Calculated results with some random noise added

approximate hybrid DFT (HSE06) gives a defect pair of a Li-on-Al substitution and a Ti-on-Al substitution (LiAl–TiAl) in AlN an E(−1/−2) - E_VBM of 4.72 eV.

approximate hybrid DFT (HSE06) gives a defect pair of a Ca-on-Al substitution and a Si-on-Al substitution (CaAl–SiAl) in α-Al2O3 [R-3c, No. 167] an E(+2/+1) - E_VBM of -0.22 eV.

approximate hybrid DFT (HSE06) predicts that a defect pair of a P-on-Si substitution and a Si vacancy defect (PSi–VSi) in zircon-type ZrSiO4 (remark: P_Si–v_Si(+1) can rearrange into a lower defect; the host may rearrange around P_Si–v_Si(+1); P_Si–v_Si can rearrange into a lower defect) has an E(+1/0) - E_VBM of 1.69 eV.

approximate hybrid DFT (HSE06) predicts that a defect pair of a S-on-O substitution and a Ta-on-Hf substitution (SO–TaHf) in monoclinic HfO2 [P21/c, No. 14] (remark: a level of S_O–Ta_Hf may be missing) has an E(+3/+1) - E_VBM of 1.67 eV.

approximate hybrid DFT (HSE06) predicts that a defect pair of a Ga-on-Si substitution and a Si antisite on the C site (GaSi–SiC) in 4H-SiC [P63mc, No. 186] (remark: Ga_Si–Si_C can rearrange into a lower defect) has an E(0/−1) - E_VBM of 1.43 eV.

approximate hybrid DFT (HSE06) gives Al on Sc's site next to a vacancy of Sc in cubic Sc2O3 [Ia-3] (remark: the host may rearrange around Al_Sc–v_Sc(+2); the host may rearrange around Al_Sc–v_Sc(+1)) an E(+2/+1) - E_VBM of 0.95 eV.

approximate hybrid DFT (HSE06) gives a defect pair of a Cl-on-O substitution and a Nb-on-Zr substitution (ClO–NbZr) in monoclinic ZrO2 an E(+4/+2) - E_VBM of -0.05 eV.

approximate hybrid DFT (HSE06) gives a Hf-on-Si substitution (HfSi) in low quartz (SiO2) (remark: at or just beyond a band edge in HSE06) an E(0/−1) - E_VBM of 7.82 eV.

approximate hybrid DFT (HSE06) gives a defect pair of a Si-on-La substitution and an O vacancy defect (SiLa–VO) in A-type La2O3 an E(+3/+2) - E_VBM of 3.67 eV.

approximate hybrid DFT (HSE06) predicts that a defect pair of a N-on-O substitution and a Na-on-Mg substitution (NO–NaMg) in MgO has an E(+3/0) - E_VBM of 0.9 eV.

approximate hybrid DFT (HSE06) predicts that a defect pair of substitutional O and substitutional O (OC–OC) in diamond (C) has an E(0/−1) - E_VBM of 4.27 eV.

approximate hybrid DFT (HSE06) predicts that a defect pair of a Ta-on-Hf substitution and an Y-on-Hf substitution (TaHf–YHf) in HfZrO4 [Pc, No. 7] (chemically ordered alloy) has an E(0/−1) - E_VBM of 4.61 eV.

approximate hybrid DFT (HSE06) gives a defect pair of a Hf-on-In substitution and an In vacancy defect (HfIn–VIn) in InGaZnO4 [P2/m, No. 10] (chemically ordered alloy) (remark: the host may rearrange around Hf_In–v_In(+1); Hf_In–v_In can rearrange into a lower defect) an E(+1/−1) - E_VBM of 0.8 eV.

approximate hybrid DFT (HSE06) predicts that a defect pair of a Mg-on-In substitution and a Zr-on-In substitution (MgIn–ZrIn) in bixbyite In2O3 [Ia-3, No. 206] has an E(+1/0) - E_VBM of 0.31 eV.

approximate hybrid DFT (HSE06) predicts that a defect pair of a Mg-on-Ga substitution and a P-on-N substitution (MgGa–PN) in GaN (remark: Mg_Ga–P_N(+5) may not be converged; Mg_Ga–P_N can rearrange into a lower defect) has an E(+5/0) - E_VBM of 0.25 eV.

approximate hybrid DFT (HSE06) predicts that a defect pair of a Be-on-B substitution and a Mg-on-B substitution (BeB–MgB) in BN [F-43m, No. 216] has an E(0/−1) - E_VBM of 0.48 eV.

approximate hybrid DFT (HSE06) predicts that a defect pair of an Ag-on-Zn substitution and an O vacancy defect (AgZn–VO) in ZnO has an E(+2/+1) - E_VBM of 0 eV.

approximate hybrid DFT (HSE06) predicts that a defect pair of a C-on-O substitution and an O vacancy defect (CO–VO) in monoclinic Ga2O3 has an E(0/−2) - E_VBM of 3.81 eV.

approximate hybrid DFT (HSE06) predicts that a defect pair of a La-on-Hf substitution and a Si antisite on the Hf site (LaHf–SiHf) in HfSiO4 [I41/amd, No. 141] has an E(−1/−2) - E_VBM of 5.54 eV.

approximate hybrid DFT (HSE06) predicts that a defect pair of a F-on-O substitution and a Zr-on-Y substitution (FO–ZrY) in bixbyite Y2O3 has an E(−1/−2) - E_VBM of 5.48 eV.